1. Co2 In1 Ir4 Si1 (R-3m, No. 166): ML-r²SCAN enthalpy of formation -0.1 eV per atom
2. Cr1 Cu1 Ni2 O6 (Cmcm, No. 63): ML-r2SCAN+U predicted Eg 0.4 eV